Sr2Pd6Ga (R-3m) | ML-r²SCAN | universal anisotropy index 0.5
HfTiNb2Al2 (I4mm) | ML-r²SCAN | universal anisotropy index 1.7
TlHF2 (R-3m) | ML-r²SCAN | universal anisotropy index 2.0
Y4Nb3Ga6Si10 (Pnma) | ML-r²SCAN | universal anisotropy index 0.08
C4I3LiN2O2S (P2/c) | ML-r2SCAN+rVV10 | universal anisotropy index 2.4
LaRhIrP2 (P4/nmm) | ML-r²SCAN | universal anisotropy index 0.11
Sc2IrSi2 (P1) | ML-r²SCAN | universal anisotropy index 0.20
AlSe3 (Imm2) | ML-r²SCAN | universal anisotropy index 5
MgGaTe2 (R-3m) | ML-r2SCAN+rVV10 | universal anisotropy index 0.3
Ti3VGa2N2 (P3m1) | ML-r²SCAN | universal anisotropy index 0.05
Ba3Li6PtAu2 (I4/mmm) | ML-r²SCAN | universal anisotropy index 0.8
Sc6Si12Te3S16 (P-1) | ML-r²SCAN | universal anisotropy index 2.1